# Approximate values from a learned model (not simulated directly)

SnTaNbO6 (P-31c), (0001) surface, from the bulk band edges by ML-r²SCAN => ionization energy 5.09 eV
(210) Ba4As2Se surface (Pnma), from the bulk band edges by ML-r²SCAN => ionization energy 3.02 eV
(10-10) wurtzite boron antimonide surface, from the bulk band edges by ML-HSE06 => ionization energy 4.41 eV
YAsF6 (Fm-3m), (100) surface, from the bulk band edges by ML-r²SCAN => ionization energy 8.01 eV
(010) ordered Cs1.5Rb1.5BSe3O12 surface (Pnma), from the bulk band edges by ML-HSE06 => ionization energy 8.22 eV
(0001) CeCdF6 surface (R-3), from the bulk band edges by ML-r²SCAN => ionization energy 10.00 eV
(010) SrBeZnAsP surface (Cmc2_1), from the bulk band edges by ML-r²SCAN => ionization energy 3.63 eV
(0001) As2Te2Se surface (R-3m), from the bulk band edges by ML-r2SCAN+rVV10 => ionization energy 4.82 eV